formula, space group, system, theory, remark, result
CuS(0001) contact to CaSb₂O₆(101̄2), -, -, ML-r²SCAN+rVV10 with HSE06 band edges, this method failed a lab check, n-type barrier height 0.89 eV
CaSi, P2₁2₁2₁, (010) surface, ML-r2SCAN, -, γ_surf 0.79 J m⁻²
"Al₀.₇₅In₀.₂₅N/ZnO heterojunction, coherently strained to (0001)-oriented Cd₀.₁₈₇₅Zn₀.₈₁₂₅O", -, -, ML-HSE06+SOC, this method failed a lab check, ΔEc (second layer relative to the first layer) -0.53 eV
RhNi₆Ba₃B₂, R3̄m, -, ML-r2SCAN, -, Drude plasma energy ħΩ_p 2.40 eV